Machine-learning estimates, not calculations

[ML-predicted r2SCAN+rVV10] R-3m PdCoO2(01-15) on Cmc21 Mg2PN3(100) (remark: this method failed a lab check: work of separation): interfacial work of separation = 1.43 J/m²
[ML-predicted r2SCAN+rVV10] trigonal La2O2S(0001)/orthorhombic BaSiO3(001): interfacial work of separation = 0.78 J/m²
[ML-predicted r2SCAN+rVV10] hexagonal Ti3AlC2(0001)/trigonal Mg3Sb2(0001) (remark: this method failed a lab check: work of separation): interfacial work of separation = 2.21 J/m²
[ML-predicted r2SCAN+rVV10] P21/m TaSe3(001) on Fd-3m Y2Ti2O7(110) (remark: this method failed a lab check: work of separation): interfacial work of separation = 0.37 J/m²
[ML-predicted r2SCAN+rVV10] hexagonal PtSb(10-11)/orthorhombic CaSnO3(010) (remark: this method failed a lab check: work of separation): interfacial work of separation = 1.21 J/m²
[ML-predicted r2SCAN+rVV10] cubic Nb(110)/cubic ZrRh3(110): interfacial work of separation = 4.99 J/m²
[ML-predicted r2SCAN+rVV10] cubic Co2FeAl(110)/trigonal CaI2(0001) (remark: this method failed a lab check: work of separation): interfacial work of separation = 0.25 J/m²
[ML-predicted r2SCAN+rVV10] cubic MgAu(110)/cubic ZnSe(110) (remark: this method failed a lab check: work of separation): interfacial work of separation = 0.83 J/m²